In place of calculations or measurements, all entries below give a machine-learned model's estimate of what the named method would yield. Some random noise has been added.

For Ag(111) on Ta2O5(100) (B-type pentoxide type) with a sheet density of 6.6e14 O atoms per cm² where the two meet (remark: not checked against measurements), the work of adhesion (energy per area to part the interface into relaxed surfaces, leaving the impurity where the energy is lower) at the ML-predicted DFT-r2SCAN level of theory is about 0.71 J/m².
For an overlayer of Na(110) on TaN-ended TaN(0001) (ε-TaN structure) with 1.62 ML of N at the buried interface (remark: this method has passed no lab check, and failed one on pairs that react), the work of adhesion (energy per area to part the interface into relaxed surfaces, leaving the impurity where the energy is lower) expected from ML-predicted r2SCAN+rVV10 is about 0.4 J/m².
With exchange and correlation described by ML-predicted DFT-r2SCAN, the interfacial work of separation for Au(001) bonded to RuSi(110) (caesium chloride type) with B at an areal density of 8.4 nm^-2 in between (remark: not checked against measurements) is about 1.94 J/m².
The value we adopt for the ML-predicted r2SCAN+rVV10 relaxed work of adhesion of Ga2O3(100) (β-gallia structure) covered first with Si at a coverage of 0.88 ML and then with Os(0001) (remark: this method failed a lab check: a work of adhesion's change between two substrates) is about 0.5 J/m².
Next is the interface between Ni(001) and TaN(001) (rock salt structure) containing 14.5 H atoms per square nanometre (remark: this method has passed no lab check, and failed one on pairs that react), where ML-predicted r2SCAN+rVV10 puts the work of separation after relaxation at 1.9 J/m².
ML-predicted DFT-r2SCAN interfacial work of separation for the interface between TiN(001) and C-ended W2C(110) (ζ-Fe2N type) containing B at 3.8 atoms per nm² (remark: not checked against measurements): 1.5 J/m².
Within the ML-predicted r2SCAN+rVV10 approximation, the relaxed work of separation (impurity left on the energetically preferred surface) for W-ended WC(0001) (tungsten carbide type) coated with Sr(111), with Mn at an areal density of 4.3 nm^-2 at the boundary (remark: this method has passed no lab check, and failed one on pairs that react) takes the value 2.26 J/m².
The entry for Pd(001) bonded to SnO2(110) (rutile type) with 5.8e14 Mg atoms per square centimetre in between (remark: not checked against measurements) records the ML-predicted DFT-r2SCAN relaxed separation work as 1.7 J/m².
The interfacial work of separation that ML-predicted r2SCAN+rVV10 assigns to Al2SiO5(001) (andalusite type) coated with Pt(111), with N at a dose of 3.3e14 cm^-2 at the boundary (remark: this method failed a lab check: a work of adhesion's change between two substrates) is 0.79 J/m².
With exchange and correlation described by ML-predicted DFT-r2SCAN, the impurity-modified work of separation for W(110) on Hf-ended SrHfO3(101) (orthorhombic perovskite type) with an amount of Mn equivalent to 0.11 ML where the two meet (remark: not checked against measurements) is about 1.69 J/m².
We consider the Sb(0001)-on-AlN(11-20) (wurtzite type) interface carrying S impurities at 5.6e14 cm⁻² (remark: this method failed its lab check), for which the ML-predicted r2SCAN+rVV10 work of separation (relaxed separated slabs minus the joined interface, per unit area, with the impurity on its preferred side) is 0.3 J/m².
The ML-predicted DFT-r2SCAN result for the relaxed film-substrate work of separation of Pd(111) bonded to VB(111) (CrB type) with an amount of C equivalent to 0.62 ML in between (remark: not checked against measurements) is about 2.2 J/m².
The entry for an overlayer of Pb(001) on TaN-ended TaN(11-21) (ε-TaN structure) with Si impurities at 6.7e14 cm⁻² at the buried interface (remark: this method has passed no lab check, and failed one on pairs that react) records the ML-predicted r2SCAN+rVV10 relaxed separation energy per unit area as 1.5 J/m².
As for an overlayer of Ag(111) on Nb2O5(111) (B-type pentoxide type) with 3.0 atoms/nm² of P at the buried interface (remark: not checked against measurements), the relaxed adhesion energy (work per area to split the interface, minimized over which surface keeps the impurity) with ML-predicted DFT-r2SCAN comes out at about 0.5 J/m².
We consider the V(110)-on-LaInO3(100) (orthorhombic perovskite type) interface carrying 9.6 atoms/nm² of Cl (remark: not checked against measurements), for which the ML-predicted DFT-r2SCAN relaxed work of separation (impurity left on the energetically preferred surface) is about 0.5 J/m².
